Approximate values from a learned model for materials that may not exist (not calculations):

Formula & Symmetry & Method & Remark & Result \\
\hline
Y2O2HfN2 & P-3m1 & ML-DFT (r2SCAN) & without LO-TO splitting & maximum zone-center phonon frequency (no LO-TO splitting) 691 cm^-1 \\
SiO2(100) (rutile type) covered by Pt(111) & - & ML-r²SCAN+rVV10 with HSE06 band edges & - & Schottky barrier to the conduction band 3.26 eV \\
berlinite-type GaPO4(01−12) covered by Os(0001) & - & ML-r²SCAN+rVV10 & this method failed a lab check & W_sep 1.39 J/m² \\
ZnBe15S16 & P-42m & ML-DFT (r2SCAN) & - & estimated energy gap 3.35 eV \\
amorphous Se20As17Sb7S56 & - & ML-r²SCAN+D3 & a learned potential made the glass & energy of formation (E_form) -0.02 eV per atom \\
C16H20O3S & Cc & ML-DFT (r2SCAN) & without LO-TO splitting & maximum zone-center phonon frequency (no LO-TO splitting) 3141 cm^-1 \\
LaMnBi & F-43m & ML-DFT (r2SCAN) & without LO-TO splitting & maximum zone-center phonon frequency (no LO-TO splitting) 143 cm^-1 \\
Ga7S8 & Pnnm & ML-r²SCANh & without LO-TO splitting & maximum zone-center phonon frequency (no LO-TO splitting) 417 cm^-1 \\